ML estimates for real and hypothetical materials (not calculations):

At the ML-r2SCAN level, Mg2Pr3SrGe3 in Pmma, orthorhombic shows a ΔEf of -0.70 eV per atom.
According to ML-r2SCAN+rVV10 with HSE06 band edges, Pt(001) bonded to PbWO4(001) has an n-type Schottky barrier height of 2.16 eV.
At the ML-HSE06 level, V2NiScO6 in P1, triclinic shows an estimated electronic band gap of 2.31 eV.
According to ML-r2SCAN+rVV10 with HSE06 band edges, the LiTa3O8(110)/Mg2Sn(110) heterointerface, fit 2 has a valence band offset (film relative to the substrate) of -4.80 eV.
According to ML-r2SCAN, InCu3Pt4 in I4/mmm, tetragonal has a bare plasma frequency ωpl of 5.84 eV.
At the ML-r2SCAN level, CaSi2O5(021) in Pnma, orthorhombic (from the bulk band edges) shows an IP of 7.77 eV.
According to ML-r2SCAN, ThGa2Al6 in P4/mmm has a bare plasma frequency ωpl of 6.26 eV.
At the ML-HSE06 + SOC level, In0.75Al0.25As/InP on InP(110) (remark: this method failed a lab check) shows a valence band offset (first layer relative to the second layer) of 0.42 eV.
According to ML-r2SCAN+rVV10, Ir2TaTe2(111) in Pbam, orthorhombic has an E_vac − EF of 4.47 eV.
At the ML-r2SCAN with hybrid band edges level, Hf0.6P0.4O1.6N0.4 deposited on GaN (remark: a learned potential made the glass; this method failed a lab check) shows a conduction band offset (insulator relative to the semiconductor) of 2.50 eV.
According to ML-r2SCAN with HSE06 band edges, Co on Cd's site in CdSiP2 in I-42d (in the growth that favours it most) (remark: further charges may be stable) has a formation energy ΔEf with the Fermi level at the center of the bandgap of 1.31 eV.
At the ML-r2SCAN level, scandium monoxide(031) in Pmmn, orthorhombic shows an E_vac − EF of 3.28 eV.
According to ML-HSE06, interstitial Cu in ScF3 in R-3c (remark: further charges may be stable) has a (+1/0) defect level above the top of the valence band of 7.85 eV.
According to an ML model of the study of a defect (r2SCAN+rVV10, against HSE06's band edges), the point defect Cu_i in AgBaTeF in R-3m, rhombohedral (remark: further charges may be stable) has a defect formation energy at mid-gap under the most favorable growth conditions of 1.64 eV.
According to ML-r2SCAN, Ti3SiO in P-6, hexagonal has a shear modulus of 101 GPa.
According to ML-r2SCAN, the (001) surface of Ba2CoAsN in P4/mmm has a surface energy per unit area of 0.63 J/m2.
At the ML-r2SCAN level, Nb5Ga2Ge in I4/mcm shows a ΔEf of -0.47 eV per atom.
At the ML-r2SCAN+rVV10 level, a neutral Sb vacancy in Ti2BiSb in Pbcm (Sb-rich) shows a defect formation enthalpy ΔHf of 3.56 eV.
According to ML-r2SCAN+rVV10 and HSE06, MnK2S2 in Ibam, orthorhombic has an ε(0) of 6.8.
According to ML-r2SCAN, Na26InNb7O32 in P1 has a mh of 27.0 m_e.
According to ML-r2SCAN, VZrSb in P4/nmm, tetragonal has an estimated electronic band gap of 0.00 eV.
At the ML-r2SCAN level, the neutral point defect V_Ga in GaPd9Sb2 in P4/mmm, tetragonal (Ga-rich) shows a defect formation enthalpy ΔHf of 2.49 eV.
At the ML-r2SCAN level, amorphous 50.3SrO·35.4SiO2·14.3Sc2O3 (remark: a learned potential made the glass) shows an energy of formation of -3.31 eV per atom.
According to an ML model of a dielectric-dependent hybrid + SOC, the β-Al0.25In0.25Ga1.5O3–β-In0.5Al0.5GaO3 heterointerface grown on β-Ga2O3(010) (remark: this method failed a lab check) has a valence band offset (first layer relative to the second layer) of -0.20 eV.